Surrogate-model predictions

## hexagonal Hf5Si3(10-10) on a rhombohedral LaAlO3(10-14) substrate
ML-predicted r²SCAN+rVV10 results
remark: this method failed a lab check: work of separation
work of separation: 2.45 J/m²

## tetragonal V3B2(201) on a tetragonal HfH2(112) substrate
ML-predicted r²SCAN+rVV10 results
work of separation: 3.47 J/m²

## Sc(0001)/OsB2(210) (ruthenium diboride structure)
ML-predicted r²SCAN+rVV10 results
remark: this method has passed no lab check, and failed one on pairs that react
work of separation: 4.31 J/m²

## tetragonal ZrS(001) on a cubic PrN(100) substrate
ML-predicted r²SCAN+rVV10 results
remark: this method failed a lab check: work of separation
work of separation: 1.5 J/m²

## I4/mcm KInTe2(100) on Fm-3m PbSe(111)
ML-predicted r²SCAN+rVV10 results
work of separation: 0.29 J/m²

## bcc Li(111) on a tetragonal PbTiO3(100) substrate
ML-predicted r²SCAN+rVV10 results
remark: this method failed a lab check: work of separation
work of separation: 1.83 J/m²

## Pm-3m TbHg(111) on Cmcm CaTi2O4(001)
ML-predicted r²SCAN+rVV10 results
work of separation: 2.06 J/m²

## hexagonal Pt2Si3(10-10) on a hexagonal ZnS(10-10) substrate
ML-predicted r²SCAN+rVV10 results
remark: this method failed a lab check: work of separation
work of separation: 1.14 J/m²

## tetragonal TiAl(001) on a β-Mo2N(101) substrate
ML-predicted r²SCAN+rVV10 results
work of separation: 4.7 J/m²

## Pnma NiGe(001) on Pmmn Cu3Ge(001)
ML-predicted r²SCAN+rVV10 results
work of separation: 2.29 J/m²

## β-Mo2N(101) on a 413 MAX phase AlTi4N3(0001) substrate
ML-predicted r²SCAN+rVV10 results
work of separation: 4.66 J/m²

## P-62m Pd2Si(11-21) on P63/mmc BaNiO3(10-10)
ML-predicted r²SCAN+rVV10 results
remark: this method failed a lab check: work of separation
work of separation: 1.2 J/m²